Estimates, from a fitted model

# ML-estimated Vickers hardness [GPa]; ML-estimated volume modulus [gigapascals]
ZrNiN2: 13.2 197
Ti0.77Hf0.23N (titanium hafnium nitride): 20.3 290
PbSb2Se2S2: 0.63 33.1
SiBi3B3O11: 7.4 96
BaRh3B (barium rhodium boride): 4.56 125
intermetallic Rb5In3: 0.59 9.2
Fe3B2 (iron boride): 14.8 224
intermetallic Cr0.06Ni0.94 (#225): 1.40 197
intermetallic Be12Pd: 12.6 127
intermetallic CrRh2Pt4: 1.88 252
SbIr2In2 (#70): 5.3 128
BaRh4Ge10Sn2: 6.1 107
Zr0.85Ti0.15N0.82: 15.0 215
intermetallic Ta0.8Re0.2: 4.66 234
NiFePdPt: 2.42 201
intermetallic Nb0.8Rh0.2 (#229): 3.68 203